Machine-learning estimates, not calculations

- wurtzite GaN (P63mc), vacancy on the Ga site paired with a Ni atom at an interstitial site: ML-estimated HSE06 binding energy (positive if they attract) (Fermi level at the valence band's top) 1.43 eV
- α-quartz SiO2 (P3221), nearest-neighbor pair of C on the Si site and As replacing an O atom: ML-estimated HSE06 association energy for As_O(+2) + C_Si(+1) → As_O–C_Si(+3) 3.53 eV
- 4H-SiC, diffusing Mn interstitials in the +1 charge state: estimated r2SCAN energy barrier for diffusion (excluding formation) 3.34 eV
- cubic diamond (C), pair made of S on a lattice site and vanadium in an interstitial position: ML-HSE06 binding energy (S_C• + vanadiumᵢ• → (S_C-vanadiumᵢ)••, energy cost of separating the pair) 0.4 eV